{"formula": "SnAg2TeS2 (011)", "sg": "No. 44", "case": "from the bulk band edges", "xc": "ML-r2SCAN", "ionization energy [eV]": 5.38}
{"formula": "amorphous Al0.49Ti0.32Ta0.19O1.85", "xc": "ML-r2SCAN+rVV10", "remark": "a learned potential made the glass", "formation energy [eV/atom]": -3.19}
{"formula": "LiSm2CuO6", "sg": "P21/c", "xc": "ML-r2SCAN and HSE06", "static permittivity": 17.7}
{"formula": "Pnnm FeAs2(101) on Fm-3m ScSe(100)", "xc": "ML-r2SCAN+rVV10", "remark": "this method failed a lab check", "work of separation [J/m²]": 1.77}
{"formula": "Ba2La5Pb3N4O9", "sg": "Cmmm", "xc": "ML-r2SCAN+rVV10", "bulk modulus [GPa]": 107}
{"formula": "NbAl11Y6O28", "sg": "No. 5", "xc": "ML-r2SCAN", "bulk modulus [GPa]": 160}
{"formula": "Cu", "case": "Sc at infinite dilution", "xc": "ML-r2SCAN", "heat of solution from its element [eV]": 0.03}
{"formula": "Al4AsPN2", "sg": "No. 38", "xc": "ML-r2SCAN+rVV10", "mean lattice thermal conductivity with one isotope of each element at 300 K by the Boltzmann equation in r2SCAN [W/(m K)]": 51}
{"formula": "Sc5Pt2Cu3Sn3As2", "sg": "C2", "xc": "ML-r2SCAN", "energy of formation [eV/atom]": -0.92}
{"formula": "Ag10Ga5Zn6Al6Sr4", "sg": "No. 156", "xc": "ML-r2SCAN", "shear modulus [GPa]": 29.4}
{"formula": "Co3Fe4Y (104)", "sg": "No. 123", "xc": "ML-r2SCAN", "work function [eV]": 4.10}
{"formula": "cubic TiIr3(110) on a tetragonal Ca3BN3(110) substrate", "xc": "ML-r2SCAN+rVV10", "remark": "this method failed a lab check", "work of separation [J/m²]": 2.34}
{"formula": "BaCuCrSe3", "sg": "P21/m", "case": "at 300 K", "xc": "ML-r2SCAN", "isotopically pure lattice thermal conductivity [W/(m K)]": 2.16}
{"formula": "V4Rb3Ga", "sg": "No. 156", "xc": "ML-r2SCAN+rVV10", "shear modulus [GPa]": 7.8}
{"formula": "SnSc2Ga3La3O14", "sg": "No. 150", "xc": "ML-r2SCANh", "remark": "without LO-TO splitting", "top optical phonon [cm-1]": 759}
{"formula": "orthorhombic AlInN2(010) [wurtzite (10-10)] contacted by monoclinic HfTe3(001)", "xc": "ML-r2SCAN+rVV10 with HSE06 band edges", "remark": "this method failed a lab check", "electron barrier [eV]": 1.44}